Estimates, from a fitted model

Columns: ML-estimated bandgap [electron-volts]; ML-estimated Debye temperature [K]; ML-estimated bulk modulus [GPa]; ML-estimated heat of formation [eV/atom]; ML-estimated static dielectric constant
CoGaCa2O5: 2.12, 447, 130, -2.5, 12.2
SrRb2P2S6: 3.91, 200, 21, -1.2, 8.0
Cs0.2Tl0.8I: 2.86, 96.2, 13, -0.9, 14.0
Mo3Cs3PO13: 3.12, 232, 30, -2.2, 8.7
CePSe3: 1.66, 212, 45, -1.2, 14.2
KZnLiSe2 [I4/mmm]: 2.96, 255, 33, -1.2, 10.0
orthorhombic Na0.5Tl3.5PbI6 [No. 55]: 2.26, 102, 16, -0.70, 23.4
SrTe2: 1.24, 197, 36, -1.3, 11.6